Estimates for ideal, clean interfaces

- orthorhombic Ti$_{9}$Se$_{2}$(010) deposited on L12 Ni$_{3}$Si(110): surrogate r2SCAN+rVV10 ideal work of separation (W$_{sep}$) 3.57 J m-2
- fcc Cu(111) deposited on tetragonal TaRu(110): surrogate r2SCAN+rVV10 ideal work of separation (W$_{sep}$) 4.09 J m-2
- NiAl(110) on LaGaO3(100) (orthorhombic perovskite structure): surrogate r2SCAN+rVV10 (remark: this method failed a lab check: a work of adhesion's change between two substrates) separation work 1.54 J m-2
- face-centered cubic Pd(111) deposited on B2 TmTl(111): surrogate r2SCAN+rVV10 ideal work of separation (W$_{sep}$) 3.66 J m-2
- P63/mmc ScTe(10-13) on P-3m1 Ge2As2Te5(0001): surrogate r2SCAN+rVV10 (remark: this method failed a lab check: work of separation) ideal work of separation (W$_{sep}$) 1.57 J m-2
- C2/m As2Te3(201) on P213 FeSi(100): surrogate r2SCAN+rVV10 ideal work of separation (W$_{sep}$) 1.67 J m-2
- Pm-3m HfIr3(111) on Fm-3m Co(111): surrogate r2SCAN+rVV10 ideal work of separation (W$_{sep}$) 4.49 J m-2
- hexagonal TiSe(10$\bar{1}$0) deposited on orthorhombic Nb$_{3}$B$_{4}$(001): surrogate r2SCAN+rVV10 ideal work of separation (W$_{sep}$) 2.35 J m-2
- P63/mmc Tc(0001) on Pm-3m NbO(100): surrogate r2SCAN+rVV10 ideal work of separation (W$_{sep}$) 4.46 J m-2
- W(110) on MgWO4(−111) (wolframite structure): surrogate r2SCAN+rVV10 (remark: this method failed a lab check: a work of adhesion's change between two substrates) separation work 1.86 J m-2
- 1T-PtTe$_{2}$(0001) deposited on cubic LaH$_{2}$(110): surrogate r2SCAN+rVV10 ideal work of separation (W$_{sep}$) 1.15 J m-2
- L12 TmIn$_{3}$(110) deposited on trigonal BaSb$_{2}$O$_{6}$(10$\bar{1}$1): surrogate r2SCAN+rVV10 (remark: this method failed a lab check: work of separation) ideal work of separation (W$_{sep}$) 2.16 J m-2
- cubic Laves phase LuIr$_{2}$(100) deposited on monoclinic Ni$_{3}$Sn$_{4}$(20$\bar{1}$): surrogate r2SCAN+rVV10 ideal work of separation (W$_{sep}$) 3.06 J m-2
- L12 PaIr$_{3}$(100) deposited on cubic BaS(100): surrogate r2SCAN+rVV10 (remark: this method failed a lab check: work of separation) ideal work of separation (W$_{sep}$) 1.39 J m-2
- Pm-3m FeNi3(111) on P6/mmm YCo5(0001): surrogate r2SCAN+rVV10 ideal work of separation (W$_{sep}$) 4.42 J m-2
- fluorite-type NiSi2(110) grown on tetragonal Cu2ZnGeS4(110): surrogate r2SCAN+rVV10 (remark: this method failed a lab check: work of separation) ideal work of separation (W$_{sep}$) 0.95 J m-2
- full-Heusler Co$_{2}$MnAl(110) deposited on cubic AgBr(110): surrogate r2SCAN+rVV10 (remark: this method failed a lab check: work of separation) ideal work of separation (W$_{sep}$) 1.55 J m-2
- tetragonal Mn$_{2}$Au(103) deposited on face-centered cubic Au(100): surrogate r2SCAN+rVV10 ideal work of separation (W$_{sep}$) 2.73 J m-2
- TiN(001) coating on HfC(110): surrogate r2SCAN+rVV10 (remark: this method has passed no lab check, and failed one on pairs that react) separation work 2.88 J m-2
- RuAl(110) coating on β-gallia-type Ga$_{2}$O$_{3}$(010): surrogate r2SCAN+rVV10 (remark: this method failed a lab check: a work of adhesion's change between two substrates) separation work 2.39 J m-2
- CsCl-type HoMg(100) deposited on wurtzite-stannite Cu$_{2}$MgSiS$_{4}$(010): surrogate r2SCAN+rVV10 (remark: this method failed a lab check: work of separation) ideal work of separation (W$_{sep}$) 2.04 J m-2
- CaCu5-type YCo$_{5}$(10$\bar{1}$0) deposited on orthorhombic Ge$_{2}$ON$_{2}$(100): surrogate r2SCAN+rVV10 (remark: this method failed a lab check: work of separation) ideal work of separation (W$_{sep}$) 3.47 J m-2
- P212121 BaGeO3(001) on Pmn21 Te2SO7(010): surrogate r2SCAN+rVV10 ideal work of separation (W$_{sep}$) 0.17 J m-2
- Zr(0001) on MgTiO3(10−14) (ilmenite structure): surrogate r2SCAN+rVV10 (remark: this method failed a lab check: a work of adhesion's change between two substrates) separation work 2.06 J m-2